# Approximate values from a learned model for possibly hypothetical materials

When the orthorhombic Ti4SiC2 (011) surface (space group Cmcm) is calculated with ML-DFT (r2SCAN), the work function is 3.67 eV.
We ran ML-DFT (r2SCAN) on the (02-21) surface of Ba2ZrMnP3 (space group R-3m) and found that its work function is 2.74 eV.
When the monoclinic CaSc6Bi3 (001) surface (space group Cm) is calculated with ML-DFT (r2SCAN), the work function is 2.87 eV.
We ran ML-DFT (r2SCAN) on the cubic PbTl (111) surface (space group Fd-3m) and found that its work function is 3.66 eV.